Estimates, from a fitted model

Columns: ML-estimated thermal expansion coefficient α [10⁻⁶/K]; ML-estimated formation enthalpy [eV/atom]; ML-estimated melting temperature T_m [kelvin]
SbGeS$_{3}$: 14.6 -0.35 820
Co$_{0.37}$Cu$_{0.63}$O: 10.9 -0.96 1400
Na$_{0.94}$B$_{0.21}$Ni$_{0.79}$O$_{2}$: 15.0 -1.62 1200
MgAg0.9025Cu0.0475Sb: 20.7 -0.27 1000
Na0.194CeSb2Ag0.776 [P4/nmm]: 16.0 -0.79 1500
LiIn$_{0.67}$Ga$_{0.33}$S$_{2}$: 9.7 -1.13 1200
Ba$_{2}$ScTlSe$_{4}$: 14.7 -1.83 1600
Mg$_{0.53}$Co$_{0.47}$B$_{2}$: 8.5 -0.30 1900
CrGePO$_{2}$: 7.9 -1.46 1500
Mn$_{0.4}$Zn$_{0.6}$O: 7.7 -1.90 1800
SrTiCl6: 22.1 -2.14 690
Na$_{2}$Cr$_{4}$S$_{13}$: 16.8 -0.79 1100
Ba6Sc3Al4N11: 9.8 -1.35 1800
PdAl$_{2}$O$_{5}$: 7.2 -2.35 1800
Si$_{2}$Ir: 7.8 -0.50 1800
ZnAgN: 13.6 0.17 1200